# Estimates from a network trained on simulations for known or invented materials (not calculations)

[ML-r2SCAN] MgInGaSe4 (I-4), (130) surface: ionization potential (IP) = 6.0 eV
[ML-r2SCAN] a-Ge–Sb–B–Te (22 at.% Ge, 27 at.% Sb, 21 at.% B and 30 at.% Te) (remark: a learned potential made the glass): static dielectric constant ε_0 = 27
[ML-r2SCAN] ZnTl2TeS3 (P1, no. 1): ε_∞ = 9
[ML-r2SCAN+rVV10 with HSE06 band edges] Pm-3m VIr3(100) on P-4m2 InGaP2(001) [zincblende (100)] (remark: this method failed a lab check): n-type barrier height = 0.9 eV